compound, space group, system, method, remark, result
Pmc21 AlGaN2(010) [wurtzite (10-10)] on F-43m SiC(110), -, -, ML-r2SCAN+rVV10, this method failed a lab check, separation work 2.95 J/m^2
triclinic Cu₂NiO₃, P-1, -, ML-r2SCAN, -, estimated bandgap energy 0.59 eV
cubic Hf₃Ni₃Sb₄, I-43d, at T = 300 K, ML-r2SCAN, -, isotopically pure lattice thermal conductivity 2.83 W/(m K)
ZrTe₂ bilayer, -, -, ML-r2SCAN+rVV10, this method failed a lab check, interfacial work of separation 0.323 J/m^2
amorphous GeTeSe (atomic ratio Ge:Te:Se = 8:61:31), -, -, ML-r2SCAN with HSE06's shift, a learned potential made the glass; this method failed a lab check, estimated Tauc optical gap 0.69 eV
AlHf on top of a-ZrO₂, -, -, ML-r2SCAN, a learned potential made the glass; this method failed a lab check, effective work function 3.76 eV
orthorhombic SrYAgTe₂Se, Cmcm, -, ML-HSE06, -, ε_∞ 7.46
C3H5F5O2S, P21/c, -, ML-r2SCAN and r2SCAN+rVV10, -, ε_∞ 2.14
NiP2O6, Pbcn, "(211) surface, from the bulk band edges", ML-HSE06, -, ionization energy 9.75 eV
triclinic C₁₁H₈N₂, P-1, -, ML-r2SCAN+rVV10, -, m_e* 4.7 m_e
rhombohedral BaIr₆Bi, R-3m, (10-11) face, ML-r2SCAN, -, surface energy per unit area 1.16 J/m^2
orthorhombic KMnWSO₈, Pnma, -, ML-r2SCAN, -, m_e* 3.7 m_e
monolayer WSe₂ on a Ru (0001) electrode, -, -, ML-r2SCAN+rVV10 with HSE06 band edges, this method failed a lab check, E_c − E_F at the interface 0.84 eV
amorphous Ge₄₀.₅O₁₆.₇N₄₂.₉, -, -, ML-r2SCAN+rVV10, a learned potential made the glass, E-modulus 114 GPa
Ta with In in solid solution (600 K), -, -, ML-r2SCAN, -, Gibbs free energy of grain boundary segregation -0.36 eV
cubic NaF (100)/tetragonal ZnSnP₂ (110) interface, -, -, ML-r2SCAN+rVV10, this method failed a lab check, separation work 0.31 J/m^2
"GaAs₁₋ₓPₓ (x = 0.4375)/In₀.₁₂₅Al₀.₁₈₇₅Ga₀.₆₈₇₅As heterojunction, (110) orientation, at the in-plane lattice constant of Ge", -, -, ML-HSE06 + SOC, this method failed a lab check, valence band discontinuity ΔE_v (positive if higher in GaAs₀.₅₆₂₅P₀.₄₃₇₅) -0.11 eV
amorphous Sr56Sb44 oxynitride with 25% N, -, -, ML-r2SCAN, a learned potential made the glass, E_form -2.01 eV/atom
trigonal LaTiSn₄Pb₂O₁₆, P-3, -, ML-r2SCAN+U, without LO-TO splitting, highest optical phonon frequency at Γ 694 cm^-1
hexagonal U₃TiBi₅, P6₃/mcm, "U_Ti + Ti_U antisite pair, charge: 0", ML-r2SCAN+rVV10, -, E_f (close antisite pair) 1.68 eV
NiGa on ZnO(0001), -, -, ML-r2SCAN with HSE06 band edges, this method failed a lab check, E_c − E_F at the interface 0.20 eV
orthorhombic TbNi(SO₄)(OH)₃, Pnma, -, ML-r2SCAN+U and HSE06, -, ε_∞ 2.89
amorphous Si₂₃.₂Mg₁₀.₅B₃.₇O₆₂.₅, -, -, ML-r2SCAN with HSE06's shift, a learned potential made the glass; this method failed a lab check, estimated Tauc optical gap 6.47 eV
Fe2O(AsO4), P2/c, -, ML-r2SCAN+U and HSE06, -, ε_∞ 4.80